| Formula | Symmetry | Case | Method | Result |
|---|---|---|---|---|
| NiSn | Pm-3m | (110) surface | ML-RPBE | adsorption energy of H by RPBE -0.03 eV |
| monoclinic RhNb₂Ta₂Hf₂Ba | Cm | (11-2) surface plane | ML-DFT (r2SCAN) | adsorption energy of F by r2SCAN -2.89 eV |
| monoclinic Bi₆Au₁₁ReSb₁₂Se₆ | C2/m | (530) surface plane | an ML model of the study of adsorption in HSE06+D4 (starting from r2SCAN's structures) | adsorption energy of H2O by HSE06+D4 -0.58 eV |
| orthorhombic Ta₇Zr₁₁MgN₂₇ | Pnma | (010) surface plane | an ML model of the study of adsorption in HSE06 (starting from r2SCAN's structures) | adsorption energy of OH by HSE06 -0.09 eV |
| orthorhombic VPdO₄ | Cmmm | (010) surface plane | ML-RPBE | adsorption energy of H by RPBE -1.20 eV |
| NaGdCu2P2 | P-3m1 | (11-22) surface | an ML model of the study of adsorption in HSE06+D4 (starting from r2SCAN+rVV10's structures) | adsorption energy of S by HSE06+D4 -1.55 eV |
| Ti8Cr7N16 | Pm | (10-3) surface | ML-DFT (r2SCAN) | adsorption energy of Cl by r2SCAN -1.66 eV |
| tetragonal ZnNb₄Fe₃ | P4/mmm | (100) surface plane | ML-RPBE | adsorption energy of HCOO by RPBE -2.69 eV |
| tetragonal WTa₄C₄ | I4/m | (001) surface plane | ML-DFT (r2SCAN) | adsorption energy of O by r2SCAN -1.40 eV |
| hexagonal Fe₆Ta₇B₈ | P6/m | (12-31) surface plane | ML-RPBE | adsorption energy of O by RPBE -1.96 eV |
| monoclinic Au₂PdBi₅Zn | Cc | (011) surface plane | ML-RPBE | adsorption energy of H by RPBE 0.36 eV |
| NbSc5N5 | C2/m | (010) surface | ML-RPBE | adsorption energy of H by RPBE -0.60 eV |
| orthorhombic SnPtSr | Pnma | (101) surface plane | ML-DFT (r2SCAN) | adsorption energy of F by r2SCAN -2.27 eV |
| BaY3MnO7 | Pmm2 | (001) surface | an ML model of the study of adsorption in HSE06+D4 (starting from r2SCAN's structures) | adsorption energy of H by HSE06+D4 -0.58 eV |
| rhombohedral Pt₇CaSr₂Si₂ | R-3m | (01-111) surface plane | ML-DFT (r2SCAN) | adsorption energy of S by r2SCAN -2.28 eV |
| triclinic CoSO₄F | P-1 | (100) surface plane | ML-RPBE | adsorption energy of CH3 by RPBE 0.52 eV |